ML estimates for materials that may not exist

Within ML-r2SCAN, the Al host with Na solute at T = 500 K is found to have a grain boundary segregation free energy of -0.82 eV. Within ML-r2SCAN, the Al host with In solute at T = 850 K is found to have a grain boundary segregation free energy of -0.49 eV. Within ML-r2SCAN, the Al host with Mn solute at T = 550 K is found to have a grain boundary segregation free energy of -0.10 eV. Within ML-r2SCAN, Rh in Mo at 850 K is found to have a grain boundary segregation free energy of -1.22 eV. Within ML-r2SCAN, In in Au at 600 K is found to have a grain boundary segregation free energy of -0.25 eV. the Mo host with Ru solute at T = 900 K was studied in ML-r2SCAN, where its grain boundary segregation free energy equals -0.92 eV. Zn in Ni at 750 K was studied in ML-r2SCAN, where its grain boundary segregation free energy equals -0.17 eV. Within ML-r2SCAN, the Cu host with Ga solute at T = 850 K is found to have a grain boundary segregation free energy of -0.22 eV. Ti in Cu at 750 K was studied in ML-r2SCAN, where its grain boundary segregation free energy equals -0.43 eV. Within ML-r2SCAN, the Mo host with Pd solute at T = 450 K is found to have a grain boundary segregation free energy of -1.20 eV. Within ML-r2SCAN, the Ag host with Li solute at T = 600 K is found to have a grain boundary segregation free energy of -0.09 eV. Be in hcp Co at 700 K was studied in ML-r2SCAN, where its grain boundary segregation free energy equals -0.28 eV. Ru in Co at 650 K was studied in ML-r2SCAN, where its grain boundary segregation free energy equals -0.23 eV. Within ML-r2SCAN, the Al host with Tl solute at T = 650 K is found to have a grain boundary segregation free energy of -0.75 eV. Within ML-r2SCAN, the Mo host with Li solute at T = 400 K is found to have a grain boundary segregation free energy of -0.60 eV. Within ML-r2SCAN, the Co host with Mg solute at T = 550 K is found to have a grain boundary segregation free energy of -0.53 eV.